A fitted model's guesses for materials that may not exist (not first-principles results):

Formula  Symmetry  System  Functional  Result
PtSc6O12  R-3  (21-31) surface  ML-r2SCAN+D4  work function 6.28 eV
monoclinic Ca7La6V5O27(1 0 -1) surface  #6  from the bulk band edges  ML-r2SCAN+U  ionization energy 3.62 eV
monoclinic Sr3La2UP6  #12  temp. 300 K  ML-r2SCAN+rVV10  isotopically pure lattice thermal conductivity 7.1 W/(m K)
Cu3PdBr8  C2/m  -  ML-r2SCAN+U+rVV10  predicted band gap 0.71 eV